Surrogate-model predictions

Task: estimate the ML-predicted r2SCAN+rVV10 result for Pm-3m YZn(110) on Cmcm FeAl6(111).
Answer: work of separation W_sep 2.4 J m-2

Task: estimate the ML-predicted r2SCAN+rVV10 result for Na(110) [Im-3m] deposited on NaYS2(10-11) [R-3m] (remark: this method failed a lab check: work of separation).
Answer: work of separation W_sep 0.5 J m-2